Rough figures, taken from calculations and perturbed at random

Crystal, Space group, System, Functional, Remark, Result
diamond-cubic Ge, Fd-3m, H_i interstitial beside a P_Ge substitution, approximate HSE06, -, binding energy (Fermi level at mid-gap) 0.61 eV
HfZrO4, Pc, "Mg_Hf substitution paired with substitutional Y on the Hf sublattice, an ordered alloy", approximate HSE06, Mg_Hf–Y_Hf(-3) can rearrange into a lower defect; Mg_Hf–Y_Hf can rearrange into a lower defect, binding energy (positive if they attract) (Fermi level at mid-gap) 0.24 eV
3C-SiC, -, B_C substitution next to an O atom occupying a C site, approximate HSE06, -, defect-pair binding energy for B_C(-1) + O_C(+2) → B_C–O_C(+1) 1.25 eV
C, Fd-3m, 1NN complex of Si on the C sublattice with a single C vacancy, approximate HSE06, -, binding energy (positive if they attract) (Si_C(0) + v_C(+1) → Si_C–v_C(+1)) 4.1 eV
m-ZrO2, -, Ti at a site normally held by Zr immediately neighbouring the F interstitial, approximate HSE06, Ti_Zr–F_i can rearrange into a lower defect; F_i can rearrange into a lower defect, binding energy (positive if they attract) (Ti_Zr(0) + F_i(-1) → Ti_Zr–F_i(-1)) 0.39 eV
wurtzite GaN, -, one S atom in place of a host N atom with the O-on-N substitution as its nearest neighbour, approximate HSE06, -, binding energy of the neutral pair -0.61 eV
W, Im-3m, "Si_W + V_W complex, bcc", approximate r2SCAN, -, migration barrier (in all three dimensions) 1.86 eV
wurtzite AlN, -, magnesium on the aluminum site beside a hafnium atom occupying an aluminum site, approximate HSE06, -, binding energy (positive if they attract) (Hf_Al(+1) + Mg_Al(0) → Hf_Al–Mg_Al(+1)) -0.24 eV